A fitted model's guesses for materials that may not exist (not calculations).

Crystal	Symmetry	Theory	Cohesive energy [eV/atom]
BaCa2MoN4	Pmn21	ML-r²SCAN	5.01
Sc$_{3}$NbMo$_{6}$N$_{12}$	P312, #149	ML-r²SCAN	6.13
La$_{2}$Au$_{17}$	R$\bar{3}$m, #166	ML-r²SCAN	3.83
CsGaH4	Pnma	ML-r²SCAN	2.39
C12H18FeO6Hf	P-1	ML-r2SCAN+rVV10	4.84
NiHf$_{3}$	P6$_{3}$/mmc, #194	ML-r²SCAN	6.13
LiSc2Se4	C2/m	ML-r2SCAN+rVV10	4.65
Nb$_{11}$Si$_{8}$	Pnma, #62	ML-r²SCAN	6.38
Re3Ir4Al	P4/mmm	ML-r²SCAN	7.18
Co4Mn5Pt	Amm2	ML-r²SCAN	4.30
BaHgF$_{4}$	C2/c, #15	ML-r²SCAN	3.88
Ca$_{3}$Zr$_{3}$Ga$_{4}$Sn$_{2}$Bi$_{4}$	Cm, #8	ML-r2SCAN+rVV10	3.92